Machine-learning estimates, not calculations

NaLuS2(0001) on Nb2O5(001) by ML-r2SCAN+rVV10 => work of separation 0.37 J/m²
ErAs(100) on CuInSe2(110) by ML-r2SCAN+rVV10 (remark: this method failed a lab check: work of separation) => work of separation 0.85 J/m²
Cmcm YGe(001) on I-42d CuInS2(101) by ML-r2SCAN+rVV10 (remark: this method failed a lab check: work of separation) => work of separation 1.46 J/m²
SrGa4(103) on Ir(111) by ML-r2SCAN+rVV10 => work of separation 3.26 J/m²
Pb(111) on TiO2(100) (P42/mnm) by ML-r2SCAN+rVV10 (remark: this method failed a lab check: work of separation) => work of separation 0.5 J/m²
NdMg2(111) on YPt2(110) by ML-r2SCAN+rVV10 => work of separation 3.06 J/m²
trigonal La2O3(0001) on AgAuF4(112) by ML-r2SCAN+rVV10 => work of separation 0.88 J/m²
HoTl(100) on AgAlTe2(101) by ML-r2SCAN+rVV10 (remark: this method failed a lab check: work of separation) => work of separation 1.91 J/m²